According to ML-r2SCAN with HSE06 band edges, S vacancy in Ga2SiS5 (C2221) (in the growth that favours it most) (remark: further charges may be stable) has a formation energy with Fermi level in mid gap of 1.23 eV.
According to ML-r2SCAN with HSE06 band edges, Co_Cu in AlCuTe4Rh2 (P1, triclinic) (in the growth limit that most favours this defect) (remark: further charges may be stable) has a formation energy with Fermi level in mid gap of 0.46 eV.
According to ML-r2SCAN with HSE06 band edges, interstitial H in BaCu6Ge2S8 (Pbcm) (in the growth that favours it most) (remark: further charges may be stable) has a formation energy with Fermi level in mid gap of 1.62 eV.
At the ML-r2SCAN with HSE06 band edges level, Se_S in YCuS2 (Pnma, orthorhombic) (in the growth limit that most favours this defect) (remark: further charges may be stable) shows a formation energy with Fermi level in mid gap of 0.31 eV.
At the ML-r2SCAN+rVV10 with HSE06 band edges level, S_Cu in BaSr2Cu4HgS6 (I4mm, tetragonal) (in the growth limit that most favours this defect) (remark: further charges may be stable) shows a formation energy with Fermi level in mid gap of 1.79 eV.
At the ML-r2SCAN with HSE06 band edges level, Va_O in Cd4Ga2O7 (P21/c, monoclinic) (in the growth limit that most favours this defect) (remark: further charges may be stable) shows a formation energy with Fermi level in mid gap of -1.26 eV.
At the ML-r2SCAN with HSE06 band edges level, N on O's site in Ca2Ta2O7 (C2/m) (in the growth that favours it most) (remark: further charges may be stable) shows a formation energy with Fermi level in mid gap of 1.65 eV.
According to an ML model of the study of a defect (r2SCAN, against HSE06's band edges), Er_Ti in SrTiO3 (I4/mcm, tetragonal) (remark: further charges may be stable) has a defect's formation energy in mid-gap, under the growth that favours it of 1.05 eV.
According to ML-r2SCAN+rVV10 with HSE06 band edges, Va_Na in Rb2NaNpS4 (P2/m, monoclinic) (in the growth limit that most favours this defect) (remark: further charges may be stable) has a formation energy with Fermi level in mid gap of 0.86 eV.
According to ML-r2SCAN with HSE06 band edges, interstitial Cl in Sr2CaO3 (P-3m1) (in the growth that favours it most) (remark: further charges may be stable) has a formation energy with Fermi level in mid gap of 4.46 eV.
According to an ML model of the study of a defect (r2SCAN, against HSE06's band edges), Mg_La in Ba2LaBiO6 (C2/m, monoclinic) (remark: further charges may be stable) has a defect's formation energy in mid-gap, under the growth that favours it of 0.87 eV.
At the ML-r2SCAN with HSE06 band edges level, Tb on Cd's site in Cd5OS4 (I-4m2) (in the growth that favours it most) (remark: further charges may be stable) shows a formation energy with Fermi level in mid gap of 0.72 eV.
At the ML-r2SCAN with HSE06 band edges level, Er on Cu's site in Cu2BeSnSe4 (I-4) (in the growth that favours it most) (remark: further charges may be stable) shows a formation energy with Fermi level in mid gap of 2.55 eV.
At the ML-r2SCAN+rVV10 with HSE06 band edges level, Co_Rh in RhAs2 (P21/c, monoclinic) (in the growth limit that most favours this defect) (remark: further charges may be stable) shows a formation energy with Fermi level in mid gap of 0.77 eV.
According to ML-r2SCAN with HSE06 band edges, N on S's site in Ca2SiS4 (Pnma) (in the growth that favours it most) (remark: further charges may be stable) has a formation energy with Fermi level in mid gap of 2.19 eV.
According to ML-r2SCAN+rVV10 with HSE06 band edges, a vanadium atom occupying an Al lattice site in AlSb (P63mc, hexagonal) (in the growth limit that most favours this defect) (remark: further charges may be stable) has a formation energy with Fermi level in mid gap of 1.27 eV.
At the ML-r2SCAN with HSE06 band edges level, Va_P in LaB26P5 (Cc, monoclinic) (in the growth limit that most favours this defect) (remark: further charges may be stable) shows a formation energy with Fermi level in mid gap of 3.78 eV.
According to an ML model of the study of a defect (r2SCAN+rVV10, against HSE06's band edges), H_i in PrTeI (Pmmn, orthorhombic) (remark: further charges may be stable) has a defect's formation energy in mid-gap, under the growth that favours it of 1.68 eV.
At the ML-r2SCAN with HSE06 band edges level, As on Se's site in Sr3Mg9Te8Se4 (P-4m2) (in the growth that favours it most) (remark: further charges may be stable) shows a formation energy with Fermi level in mid gap of 0.47 eV.
According to an ML model of the study of a defect (r2SCAN, against HSE06's band edges, with one trapped carrier's self-interaction removed), H_i in SiC (P63mc, hexagonal) (remark: further charges may be stable) has a defect's formation energy in mid-gap, under the growth that favours it of 2.98 eV.
According to ML-r2SCAN with HSE06 band edges, O vacancy in Ho2O3 (C2/m) (in the growth that favours it most) (remark: further charges may be stable) has a formation energy with Fermi level in mid gap of -1.68 eV.
According to ML-r2SCAN with HSE06 band edges, Mn_Ga in Sr2InGaO5 (Imma, orthorhombic) (in the growth limit that most favours this defect) (remark: further charges may be stable) has a formation energy with Fermi level in mid gap of 0.19 eV.
According to ML-r2SCAN+rVV10 with HSE06 band edges, Cu_Fe in Fe2HgZnSe4 (I-42m, tetragonal) (in the growth limit that most favours this defect) (remark: further charges may be stable) has a formation energy with Fermi level in mid gap of 0.22 eV.
At the ML model of the study of a defect (r2SCAN, against HSE06's band edges) level, In on Ge's site in GeAs (P-1) (remark: further charges may be stable) shows a defect's formation energy in mid-gap, under the growth that favours it of 0.68 eV.
According to ML-r2SCAN with HSE06 band edges, Sb_S in GeSiS4 (I-4, tetragonal) (in the growth limit that most favours this defect) (remark: further charges may be stable) has a formation energy with Fermi level in mid gap of 1.78 eV.
At the ML model of the study of a defect (r2SCAN+rVV10, against HSE06's band edges) level, As_Te in CdTe (P63mc, hexagonal) (remark: further charges may be stable) shows a defect's formation energy in mid-gap, under the growth that favours it of 0.42 eV.
According to an ML model of the study of a defect (r2SCAN, against HSE06's band edges, with one trapped carrier's self-interaction removed), B_Si in SiO2 (P3221, trigonal) (remark: further charges may be stable) has a defect's formation energy in mid-gap, under the growth that favours it of 0.66 eV.
According to ML-r2SCAN with HSE06 band edges, interstitial H in ZrOS (P213) (in the growth that favours it most) (remark: further charges may be stable) has a formation energy with Fermi level in mid gap of 1.45 eV.
At the ML-r2SCAN with HSE06 band edges level, Va_P in SrZnPF (P4/nmm, tetragonal) (in the growth limit that most favours this defect) (remark: further charges may be stable) shows a formation energy with Fermi level in mid gap of 1.12 eV.
According to ML-r2SCAN+rVV10 with HSE06 band edges, Sb_Te in Mg3TaTe4 (P-43m, cubic) (in the growth limit that most favours this defect) (remark: further charges may be stable) has a formation energy with Fermi level in mid gap of 1.04 eV.
At the ML-r2SCAN with HSE06 band edges level, Cr on Sb's site in BaNbSbO6 (P-31c) (in the growth that favours it most) (remark: further charges may be stable) shows a formation energy with Fermi level in mid gap of 0.98 eV.
At the ML-r2SCAN with HSE06 band edges level, Ba_In in double perovskite Ba2InTaO6 (in the growth limit that most favours this defect) (remark: further charges may be stable) shows a formation energy with Fermi level in mid gap of 2.28 eV.